Estimates from a network trained on simulations for possibly hypothetical materials (not calculations):

ML-DD-RSH-CAM run on MgCd2ZnTe4 (magnesium cadmium zinc telluride) in I-4, #82, As_Te (remark: further charges may be stable) finished: transition level above valence band (0/-1) = 0.56 eV